Neural-network predictions for materials that may not exist (not first-principles results).

Q: What does ML-DFT (r2SCAN) give for tetragonal Al$_2$Rh$_3$Mg in P4/mmm?
A: The estimated bandgap energy is 0.00 eV.

Q: What does ML-r2SCAN+rVV10 give for P42/mbc SeO2(100) on I-42d CuInS2(110) (remark: this method failed a lab check)?
A: The W$_{sep}$ is 0.33 J/m².

Task: estimate the ML-DFT (r2SCAN) result for Rb2NaCa3Cu6O12 in P3m1.
Answer: B$_0$ 82 GPa

Task: estimate the ML-DFT (r2SCAN) result for NdY2S2O4 in P21/m.
Answer: optical permittivity ε$_{opt}$ 4.94